# Values estimated by a neural network (not first-principles results)

formula, symmetry, theory, imaginary dielectric function ε2 (interband only) at 1.25 eV
Ca3Ga8ReSn2Pd, Cmmm, ML-r²SCAN, 31.6
CaSnAuGa, Cmc2₁, ML-r²SCAN, 28.1
LaCd₄Al, Cmmm, ML-r²SCAN, 32.6
LaY₂Mg₉, R3̄m, ML-r²SCAN, 23.4
Er₂InGe₂, P4/mbm, ML-r²SCAN, 28.5
GaGeBi₄Mo₂, R3̄m, ML-r2SCAN+rVV10, 31.3
TaCo₆Ge₆, P6/mmm, ML-r²SCAN, 26.1
MgTaNbP₃, P6₃mc, ML-r²SCAN, 17.7
Cr₃Co, R3̄, ML-r²SCAN, 34.4
Cu₂PdAl₆, C2/m, ML-r²SCAN, 46.8
Y₃V₂Co₃Si₉Os₂, Cmmm, ML-r²SCAN, 24.0
Y₆PdTe₃S₂, C2/m, ML-r2SCAN+rVV10, 14.9
CuAu₆Ga, I4/mmm, ML-r²SCAN, 13.6
YNiRhCu, Pmmm, ML-r²SCAN, 21.5
Tl₁₅SnBi₄, P4/mmm, ML-r2SCAN+rVV10, 35.8
Ru₃GaAs₂, Pnma, ML-r2SCAN+rVV10, 19.9